compound  space group  system  method  remark  result
calcium orthogermanate  I4/mmm, no. 139  Ge-site Sb (Sb<sub>Ge</sub>), at the allowed chemical potentials that minimize its formation energy  ML-r2SCAN with HSE06 band edges  further charges may be stable  E<sub>form</sub> (E<sub>F</sub> at midgap) -0.03 eV
Bi<sub>3</sub>AlSn<sub>2</sub>S<sub>8</sub>  C2/m, no. 12  Al-site Dy (Dy<sub>Al</sub>), at the allowed chemical potentials that minimize its formation energy  ML-r2SCAN+rVV10 with HSE06 band edges  further charges may be stable  E<sub>form</sub> (E<sub>F</sub> at midgap) 0.33 eV
Lu<sub>14</sub>W<sub>5</sub>O<sub>36</sub>  C2, no. 5  interstitial O (O<sub>i</sub>), at the allowed chemical potentials that minimize its formation energy  ML-r2SCAN with HSE06 band edges  further charges may be stable  E<sub>form</sub> (E<sub>F</sub> at midgap) 1.72 eV
ordered Hg<sub>0.25</sub>Cd<sub>0.75</sub>S  P-43m, no. 215  S-site N (N<sub>S</sub>)  an ML model of the study of a defect (r2SCAN+rVV10, against HSE06's band edges)  further charges may be stable  ΔE<sub>f</sub> of the defect at midgap under optimal growth conditions for its formation 4.16 eV
HgCd<sub>2</sub>O<sub>3</sub>  R-3m, no. 166  O-site N (N<sub>O</sub>)  an ML model of the study of a defect (r2SCAN, against HSE06's band edges)  further charges may be stable  ΔE<sub>f</sub> of the defect at midgap under optimal growth conditions for its formation 4.11 eV
InTaO4  P2/c  Ta vacancy, in the growth that favours it most  ML-r2SCAN with HSE06 band edges  further charges may be stable  E<sub>form</sub> (E<sub>F</sub> at midgap) 7.25 eV
gallium(II) sulfide  P6<sub>3</sub>/mmc, no. 194  S-site Cl (Cl<sub>S</sub>), at the allowed chemical potentials that minimize its formation energy  ML-r2SCAN+rVV10 with HSE06 band edges  further charges may be stable  E<sub>form</sub> (E<sub>F</sub> at midgap) 1.10 eV
ordered BeSe<sub>0.75</sub>S<sub>0.25</sub>  P6<sub>3</sub>mc, no. 186  Se-site F (F<sub>Se</sub>)  an ML model of the study of a defect (r2SCAN, against HSE06's band edges, with one trapped carrier's self-interaction removed)  further charges may be stable  ΔE<sub>f</sub> of the defect at midgap under optimal growth conditions for its formation 1.91 eV
LiCaVO<sub>4</sub>  P1, no. 1  O-site vacancy (v<sub>O</sub>), at the allowed chemical potentials that minimize its formation energy  ML-r2SCAN with HSE06 band edges  further charges may be stable  E<sub>form</sub> (E<sub>F</sub> at midgap) 0.36 eV
ZnGa<sub>2</sub>TiO<sub>6</sub>  Cm, no. 8  O-site vacancy (V<sub>O</sub>)  an ML model of the study of a defect (r2SCAN, against HSE06's band edges)  further charges may be stable  ΔE<sub>f</sub> of the defect at midgap under optimal growth conditions for its formation -0.31 eV
In<sub>7</sub>AsP<sub>6</sub>  Cmc2<sub>1</sub>, no. 36  Cu interstitial (Cu<sub>i</sub>)  an ML model of the study of a defect (r2SCAN+rVV10, against HSE06's band edges)  further charges may be stable  ΔE<sub>f</sub> of the defect at midgap under optimal growth conditions for its formation 1.10 eV
La2W2O9  P-1  V on W's site, in the growth that favours it most  ML-r2SCAN with HSE06 band edges  further charges may be stable  E<sub>form</sub> (E<sub>F</sub> at midgap) 0.86 eV